Estimated by a model fitted to DFT

Compound	Space group	Case	Functional	Remark	Result
monoclinic HfO2	P21/c	beryllium replacing a hafnium atom next to nitrogen substituting for oxygen	surrogate HSE06	-	binding energy (positive if they attract) (Fermi level at the host's own trapped hole's level) 2.95 eV
bixbyite In2O3	-	P on O's site next to interstitial Cl	ML-predicted HSE06	shallow levels aren't counted	ε(+6/+4) − E_V 1.07 eV
SiC	P63mc	O in interstitial configuration in charge state +2, 4H	ML-HSE06	-	activation energy for migration 3.12 eV
ZrO2	-	+3 state of interstitial Cl atoms, tetragonal	ML-estimated HSE06	-	migration energy 1.68 eV
wurtzite GaN	-	Ni_Ga-N_i complex	surrogate HSE06	shallow levels aren't counted	(+2/+1) level measured from the valence band maximum 0.68 eV